Task: estimate the ML-r²SCAN+rVV10 with HSE06 band edges result for the H(S) defect in Cu3Ag6As5Se3S12 (space group P-1) (remark: further charges may be stable).
Answer: E(+1/0) - E_VBM 0.53 eV

Q: What does ML-HSE06 give for the O(i) defect in Sr3Mn2Mo5Pd5O30 (space group P-1) (remark: further charges may be stable)?
A: The E(+1/0) - E_VBM is 0.66 eV.

Task: estimate the ML-HSE06 result for the Nb(Ti) defect in zinc metatitanate (space group R3c) (remark: further charges may be stable).
Answer: E(+1/0) - E_VBM 3.90 eV

Task: estimate the ML-HSE06 result for the F(O) defect in C13H20O2 (space group Cc) (remark: further charges may be stable).
Answer: E(+1/0) - E_VBM 1.79 eV